# Properties predicted by machine learning for possibly hypothetical materials

| formula | symmetry | theory | remark | ω$_{max}$(Γ) [1/cm] |
|---|---|---|---|---|
| V$_3$Zn | Pm$\bar{3}$n, no. 223 | ML-r2SCAN | without LO-TO splitting | 286 |
| La$_2$Ni$_2$Ge | Immm, no. 71 | ML-r2SCAN | without LO-TO splitting | 186 |
| ZnC2S2O6F6 | R-3 | ML-r2SCAN+rVV10 | without LO-TO splitting | 1282 |
| Ca$_4$V$_6$Cd$_2$O$_{21}$ | P$\bar{1}$, no. 2 | ML-r2SCAN+U | without LO-TO splitting | 956 |